BaSr2Hf2O7 (I4/mmm) by ML-DFT (r2SCAN) => predicted dE_g^dir/d ln V -1.1 eV
Pt₃Cu₂Au₃B (Pm) by ML-DFT (r2SCAN) => resistivity–mean free path product along the worst axis 17 ×10⁻¹⁶ Ω m²
BaZrBi2 (R-3m) by ML-r²SCAN+rVV10 => resistivity–mean free path product along the worst axis 77 ×10⁻¹⁶ Ω m²
Ag₂GaLaO₄ (I-4) by ML-DFT (r2SCAN) => θD (from mean phonon frequency) 487 K
Ag₃Mo₅O₁₄F₈ (Pbca) by ML-DFT (r2SCAN) => hole effective mass along the c axis 7 m_0
CaNb2O4 (Pbcm) by ML-DFT-PBEsol => volumetric mass density 5.6 g/cm³
LiFeI3 (C2/c) by ML-r²SCAN+U+rVV10 => C33 32 GPa
ZrIr₂Al (P4/mmm) by ML-DFT (r2SCAN) => bulk modulus 227 GPa
Gd₃TeS (Cmcm) by ML-DFT (r2SCAN) => resistivity–mean free path product along the worst axis 66 ×10⁻¹⁶ Ω m²
ordered Ba₃.₅Sr₃.₅Cu₂O₉ (P-1) by ML-DFT (r2SCAN) => mdh* 7 m_0
arsenious sulfide (P2₁/c), N_S by ML-hybrid DFT (HSE06) (remark: further charges may be stable) => transition level ε(-/0) measured down from the CBM 1.9 eV
Ba2In3Al5Si5 (P-6m2) by ML-DFT (r2SCAN) => C12 45 GPa